Properties predicted by machine learning for real and hypothetical materials.

1. BiGeSe2I (P63mc, No. 186), substitutional chromium on the germanium site (Cr_Ge): an ML model of the study of a defect (r²SCAN+rVV10, against HSE06's band edges, with one trapped carrier's self-interaction removed) (remark: further charges may be stable) mid-gap defect formation energy in the most favourable chemical-potential limit 0.48 eV
2. RuAl6Ge2 (ruthenium aluminum germanide) (P-62m, No. 189), neutral germanium vacancy (V_Ge), germanium chemical potential at its upper limit: ML-DFT-r2SCAN formation enthalpy 0.94 eV
3. Zr2Ta4Al3C3 (zirconium tantalum aluminum carbide) (C2/c, No. 15): ML-DFT-r2SCAN Drude plasma frequency 3.05 eV
4. Si2TcGeO7 (C2): ML-DFT-HSE06 ε_∞ 3.59
5. Nb0.62La0.25Si0.13O2.19 glass: ML-r²SCAN+rVV10 (remark: a learned potential made the glass) mass density 4.76 g cm⁻³
6. amorphous As20S27Se53: ML-DFT-HSE06 (remark: a learned potential made the glass) estimated energy gap excluding band tails 2.38 eV
7. ZnV2O6 (P21/c): ML-r²SCAN, quasi-harmonic to first order direction-averaged linear expansion coefficient α_L(300 K) computed with the r2SCAN functional 11.4 ppm/K
8. Cr3InAs (chromium indium arsenide) (Pm-3m, No. 221), (1 0 0) slab: ML-RPBE RPBE adsorption energy of O -0.70 eV